Task: estimate the ML-r2SCAN result for PdAgAu2 in P4/mmm.
Answer: orientation-averaged linear expansion coefficient α(300 K) 15.7 ×10⁻⁶ K⁻¹

Task: estimate the ML-r2SCAN result for CrMn3Pd12(110) in P4/mmm.
Answer: E_ad of O using r²SCAN -0.07 eV

Q: What does ML-r2SCAN give for YMg4Sc2Al2Pb2 in Pmmn?
A: The ħω_p is 2.92 eV.

Q: What does ML-HSE06+SOC give for the interface of InSb0.3125P0.6875 with In0.9375Ga0.0625P0.9375Sb0.0625 on In0.5625Al0.4375As(001) (remark: this method failed a lab check)?
A: The ΔE_c (In0.9375Ga0.0625P0.9375Sb0.0625 relative to InP0.6875Sb0.3125) is 0.01 eV.

Task: estimate the ML-r2SCAN result for BiSm(GaO3)2 in Ama2 (at 300 K).
Answer: isotopically pure κ_ph 2.98 W/m·K

Q: What does ML-r2SCAN+U+rVV10 give for MgMo2O7(010) in P-1?
A: The ionization potential is 8.51 eV.

Task: estimate the ML-r2SCAN+rVV10 with HSE06 band edges result for the trigonal TiSe2(0001)/orthorhombic GdScO3(001) interface (remark: this method failed a lab check; 4f levels left out).
Answer: n-type SBH 4.80 eV

Task: estimate the ML-r2SCAN+rVV10 with HSE06 band edges result for P42/mnm TiO2(100) on Pnma Sb2S3(100).
Answer: ΔE_v (TiO2 relative to Sb2S3) -2.11 eV

Q: What does ML-HSE06+SOC give for Al0.8125Ga0.1875P/Al0.125Ga0.875As0.25P0.75 on GaP(001) (remark: this method failed a lab check)?
A: The ΔE_c (Al0.125Ga0.875As0.25P0.75 relative to Al0.8125Ga0.1875P) is 0.42 eV.

Q: What does ML-r2SCAN, with HSE06's ε∞ give for AgBi(SeO4)2 in I-4?
A: The static dielectric constant ε_0 is 32.2.

Task: estimate the ML-r2SCAN+rVV10 result for MoTeS(10-10) in P6_3mc (from the bulk band edges).
Answer: ionization potential 4.98 eV

Q: What does ML-r2SCAN give for a film of Pt2Si on Ge(111)?
A: The specific interface energy γ_i is 0.49 J/m2.

Task: estimate the ML-r2SCAN+U result for Lu/Nb site exchange in LuNbO3 in P2_1/c (charge: 0).
Answer: formation energy of a pair of neighbouring anti-site defects 2.44 eV

Q: What does ML-r2SCAN give for BaNiCuAs2 in I-4m2?
A: The shear modulus is 30.1 GPa.

Q: What does ML-r2SCAN give for a film of TaIr3 on AlN(000-1)?
A: The specific interface energy γ_i is 2.66 J/m2.

Q: What does ML-r2SCAN give for cobalt-iron-platinum-boron glass (32 at.% Co, 31 at.% Fe, 9 at.% Pt and 28 at.% B) (remark: a learned potential made the glass; the modulus is about 15% above a fully relaxed glass's)?
A: The Young's modulus (Y) is 180 GPa.